Machine-learning estimates, not calculations

1. scandium dodecaboride (100) on rhodium(100): ML-r2SCAN+rVV10 separation work 5.3 J/m²
2. P6/mmm LaGa2(10-11) on P4/nmm ThOS(001): ML-r2SCAN+rVV10 (remark: this method failed a lab check: work of separation) separation work 1 J/m²
3. R-3m CaCN2(01-12) on P-3m1 Sm2O2S(0001): ML-r2SCAN+rVV10 separation work 0.8 J/m²
4. barium fluoride (110) on BaMg2Bi2(0001): ML-r2SCAN+rVV10 separation work 0.8 J/m²
5. P63/mmc Ti3AlC2(0001) on Im-3m Cr(111): ML-r2SCAN+rVV10 separation work 3.3 J/m²
6. RbHoO2(0001) on cuprous oxide (111): ML-r2SCAN+rVV10 separation work 0.6 J/m²
7. film of palladium(001) on lithium metasilicate (100): ML-r2SCAN+rVV10 (remark: this method failed a lab check: a work of adhesion's change between two substrates) ideal work of separation (W_sep) 0.7 J/m²
8. Pnma Pd3B(001) on Fm-3m TiC(100): ML-r2SCAN+rVV10 separation work 2.4 J/m²